Within ML-r2SCAN+rVV10 with HSE06 band edges, TiC (100) deposited on MnO2 (100) (remark: this method failed a lab check) is found to have an n-type SBH of 0.3 eV.

Within ML-r2SCAN+rVV10 with HSE06 band edges, Pt3Ge (101) deposited on GaSb (100) (remark: this method failed a lab check) is found to have an n-type SBH of 0.6 eV.

Within ML-r2SCAN+rVV10 with HSE06 band edges, Hf (0001) deposited on K2HgO2 (001) (remark: this method failed a lab check) is found to have an n-type SBH of 2.0 eV.

Within ML-r2SCAN+rVV10 with HSE06 band edges, IrO2 (110) deposited on CaS (100), lattice match 2 (remark: this method failed a lab check) is found to have an n-type SBH of 2.2 eV.

Pm-3m NdZn(110) on Pmn21 Cu2HgSiS4(010) was studied in ML-r2SCAN+rVV10 with HSE06 band edges (remark: this method failed a lab check; 4f levels left out), where its n-type SBH equals 0.5 eV.

Within ML-r2SCAN+rVV10 with HSE06 band edges, LaPd3 (110) deposited on CdGeAs2 (110) (remark: this method failed a lab check) is found to have an n-type SBH of 0.1 eV.

ScPd3 (100) deposited on MgSiN2 (010) was studied in ML-r2SCAN+rVV10 with HSE06 band edges (remark: this method failed a lab check), where its n-type SBH equals 3.0 eV.

Nb3Ge (110) deposited on hexagonal MoTe2 (0001) was studied in ML-r2SCAN+rVV10 with HSE06 band edges (remark: this method failed a lab check), where its n-type SBH equals 0.4 eV.

V3Sb (111) deposited on BeO (10-10) was studied in ML-r2SCAN+rVV10 with HSE06 band edges (remark: this method failed a lab check), where its n-type SBH equals 4.5 eV.

Within ML-r2SCAN+rVV10 with HSE06 band edges, Al (100) deposited on Bi2OS2 (001) (remark: this method failed a lab check) is found to have an n-type SBH of -0.4 eV.

Within ML-r2SCAN+rVV10 with HSE06 band edges, Pt (110) deposited on BaSrTi2O6 (100) [perovskite (110)] (remark: this method failed a lab check) is found to have an n-type SBH of 0.6 eV.

Within ML-r2SCAN+rVV10 with HSE06 band edges, ZrTe2 (0001) deposited on BaTe3 (100) (remark: this method failed a lab check) is found to have an n-type SBH of 0.6 eV.